A fitted model's guesses for possibly hypothetical materials (not simulated directly):

- Cr9 F4 O4 Zr3 (No. 65): ML-r2SCAN meta-GGA ρ(300 K) 77 μΩ cm
- NiCo2Ge2 (I4/mmm): ML-DFT (PBEsol) ρ(300 K) 11.5 μΩ cm
- Sc2 Ti1 Zn1 (No. 225): ML-r2SCAN meta-GGA ρ(300 K) 88 μΩ cm
- B2 Fe5 P1 (No. 140): ML-DFT (PBEsol) ρ(300 K) 56 μΩ cm
- Li1 N6 Ta3 Zr2 (No. 193): ML-r2SCAN meta-GGA ρ(300 K) 50 μΩ cm
- Fe15Co4IrRu2Se4 (Imm2): ML-PBEsol + SOC ρ(300 K) 65 μΩ cm
- Nd1 Si1 Zn1 (No. 194): ML-r2SCAN meta-GGA ρ(300 K) 44.3 μΩ cm
- Ni15Zn4Sn (P4/mmm): ML-r2SCAN meta-GGA ρ(300 K) 12.9 μΩ cm
- In3 Se1 Th2 Y2 (No. 189): ML-r2SCAN meta-GGA ρ(300 K) 79 μΩ cm
- B3 C2 In31 (No. 139): ML-PBEsol + SOC ρ(300 K) 52 μΩ cm
- Se1 Si1 Zr1 (No. 129): ML-PBEsol + SOC ρ(300 K) 21.4 μΩ cm
- In1 La1 Pt1 (No. 189): ML-r2SCAN meta-GGA ρ(300 K) 65 μΩ cm
- Sr2Mg3AgAs4 (P3m1): ML-DFT (PBEsol) ρ(300 K) 59 μΩ cm
- Ti3Be4C5 (R-3m): ML-r2SCAN meta-GGA ρ(300 K) 14.0 μΩ cm
- La6AlSb2 (P-62m): ML-r2SCAN meta-GGA ρ(300 K) 170 μΩ cm
- C1 Hf4 N3 (No. 166): ML-DFT (PBEsol) ρ(300 K) 12.7 μΩ cm
- Al1 O1 Sr3 (No. 123): ML-DFT (PBEsol) ρ(300 K) 48 μΩ cm
- V14ZnGa2Ag2 (P63mc): ML-r2SCAN meta-GGA ρ(300 K) 171 μΩ cm
- Al1 Au2 C3 Ga3 (No. 6): ML-r2SCAN meta-GGA ρ(300 K) 14.5 μΩ cm
- Bi1 Mg4 N1 Sb1 (No. 63): ML-r2SCAN meta-GGA ρ(300 K) 44.8 μΩ cm
- Ni1 Pt2 Sr2 (No. 71): ML-r2SCAN meta-GGA ρ(300 K) 19.9 μΩ cm
- Fe20 Ge2 N5 Rh2 (No. 121): ML-r2SCAN meta-GGA ρ(300 K) 92 μΩ cm
- B2 Co1 Ti2 (No. 71): ML-PBEsol + SOC ρ(300 K) 27.9 μΩ cm
- Pd1 Sb2 Sc1 (No. 129): ML-r2SCAN meta-GGA ρ(300 K) 48 μΩ cm
- N2 Sc3 Tl1 (No. 194): ML-r2SCAN meta-GGA ρ(300 K) 21.6 μΩ cm
- La4 P9 Se3 Y8 (No. 1): ML-r2SCAN meta-GGA ρ(300 K) 25.4 μΩ cm
- Sb4 Si5 (No. 87): ML-PBEsol + SOC ρ(300 K) 25.0 μΩ cm
- NiPdP (P4/nmm): ML-r2SCAN meta-GGA ρ(300 K) 32.5 μΩ cm
- Mn1 Pd1 Si2 (No. 11): ML-DFT (PBEsol) ρ(300 K) 50 μΩ cm
- Ru1 Sn4 Zn1 (No. 140): ML-DFT (PBEsol) ρ(300 K) 47 μΩ cm
- Al3 Nb4 (No. 191): ML-DFT (PBEsol) ρ(300 K) 24.1 μΩ cm
- Pt6 Sc1 Y1 (No. 194): ML-r2SCAN meta-GGA ρ(300 K) 24.7 μΩ cm